Output of a DFT surrogate for known or invented materials (not calculations):

Formula; Symmetry; System; Method; Remark; Result
Tl2TcBr6; Fm-3m; -; ML-r2SCAN+rVV10; -; valence-band hole effective mass 1.87 m₀
amorphous C82Lu18 oxynitride with 78% N; -; -; ML-r2SCAN with HSE06's shift; "a learned potential made the glass; this method failed a lab check"; predicted Tauc-plot optical bandgap 3.69 eV
Lu3Pd on amorphous SiO2; -; -; ML-r2SCAN; "a learned potential made the glass; this method failed a lab check"; Φ_m,eff 3.30 eV
melt-quenched amorphous Si–Na–B–O (25 at.% Si, 8.9 at.% Na, 4.6 at.% B and 61.5 at.% O); -; -; ML-r2SCAN+rVV10; a learned potential made the glass; energy of formation -2.81 eV atom⁻¹
C12H8MnSe10; P2_1/c, monoclinic; -; ML-r2SCAN+rVV10; -; E_f 0.07 eV atom⁻¹
Y30Zn15Ga2Si3Pd10; R3m, rhombohedral; -; ML-r2SCAN; -; predicted E_g 0.00 eV
Sc5AuAl4; P4/mmm, tetragonal; -; ML-r2SCAN; -; bulk modulus 86 GPa
Ta2C (01-11) (P-3m1) on Fe3Al (110) (Fm-3m), lattice match 2; -; -; ML-r2SCAN+rVV10; this method failed a lab check; work of separation W_sep 3.98 J m-2
Li3SbO4; I-43m; Li vacancy; ML-r2SCAN with HSE06 band edges; further charges may be stable; (0/1-) defect level above the top of the valence band 1.43 eV
Pd4Cu3; R-3m, rhombohedral; -; ML-r2SCAN; -; bulk modulus 177 GPa
YAl2PtF13; P-1; -; ML-r2SCAN; -; G 34.1 GPa
TaNbV2S10; I-4m2; -; ML-DD-r2SCANH with spin-orbit coupling; -; predicted E_g 0.82 eV
V3Ir/AlN (000-1); -; -; ML-r2SCAN; -; interfacial energy γ 2.82 J m-2
CeYCrCu4P3; P3m1, trigonal; -; ML-r2SCAN; -; G 60 GPa
Ho2HfV10Ga; P2_1, monoclinic; -; ML-r2SCAN; -; E_f -0.01 eV atom⁻¹
FePdSi (100); Pnma, orthorhombic; -; ML-r2SCAN; -; work function 4.25 eV
Sc3Pd2Ge4 (-111); P-1, triclinic; -; ML-r2SCAN; -; γ_surf 1.16 J m-2
Sr2TiO4 (001); P2_1/c, monoclinic; from the bulk band edges; ML-r2SCAN; -; E_vac − E_VBM 4.66 eV
Ca4Sb2O; I4/mmm; N on O's site, in the growth that favours it most; ML-r2SCAN+rVV10 with HSE06 band edges; further charges may be stable; defect formation energy E^f for a mid-gap Fermi level -0.30 eV
VHf3S6; R-3, rhombohedral; -; ML-HSE06; -; predicted E_g 0.00 eV
Dy10Ru10Zr19; P-3c1, trigonal; -; ML-r2SCAN; -; intraband plasma frequency 1.79 eV
HgSrS2 (102); I-42d, tetragonal; -; ML-r2SCAN+rVV10; -; γ_surf 0.51 J m-2
P41212 SiO2(101) on R3m BaTiO3(11-20), fit 2; -; -; ML-r2SCAN+rVV10 with HSE06 band edges; -; valence band lineup (film measured from the substrate) -1.43 eV
CuSe2 (101) (Pnnm) on HfO2 (100) (Pca2_1); -; -; ML-r2SCAN+rVV10 with HSE06 band edges; this method failed a lab check; electron injection barrier 2.87 eV